ML estimates for known or invented materials (not simulated directly):

ML-DFT-r2SCAN gives Fe7Co12Si5 (C2/m, monoclinic) a shear modulus of elasticity of 120 GPa.
ML-DFT-r2SCAN gives a Fe3Si electrode on a-HfO2 (remark: a learned potential made the glass) an unrelaxed W_ad of 1.81 J m-2.
ML-r2SCAN+U+rVV10 gives SrCrO(BO3) (Pnma, orthorhombic) a shear modulus of elasticity of 66 GPa.
ML-DFT-r2SCAN gives the (013) surface of BaLa2ZnO5 (Immm) an ionisation energy of 4.47 eV.
ML-r2SCAN+rVV10 with HSE06 band edges predicts that CuZn(110) on CaMoO4(112) (scheelite structure) has an n-type Schottky barrier height of 0.71 eV.
an ML model of a learned potential predicts that amorphous Ti76Ta17Te7 oxide has a density of 4.89 g/cm^3.
ML-DFT-r2SCAN predicts that amorphous Zn0.48Sn0.31Zr0.16Ga0.05O1.495 (remark: a learned potential made the glass) has a static dielectric constant of 15.8.
ML-DFT-r2SCAN predicts that CsK2Ac3Te2Se4 (R-3m, rhombohedral) has an isotopically pure average lattice thermal conductivity at 300 K (r2SCAN, BTE) of 1.64 W m-1 K-1.
an ML model of a dielectric-dependent hybrid+SOC predicts that the junction between β-AlInxGa1−xO3 (x = 0.25) and β-AlGaO3 on β-Al0.25Ga1.75O3(001) (remark: this method failed a lab check) has a ΔE_v (β-AlIn0.25Ga0.75O3 relative to β-AlGaO3) of -0.01 eV.
ML-DFT-r2SCAN gives a dilute Ru solute in In (I4/mmm) a heat of solution with respect to the pure elemental solute of 1.27 eV.
ML-r2SCAN, from the Fermi surface predicts that LiSi2 (Pnnm, orthorhombic) has a ⟨ħω_p⟩ of 5.72 eV.
ML-r2SCAN+rVV10 with HSE06 band edges gives a rutile RuO2(100)/tetragonal Ba2ZrO4(001) Schottky contact (remark: this method failed a lab check) an n-type Schottky barrier height of 3.76 eV.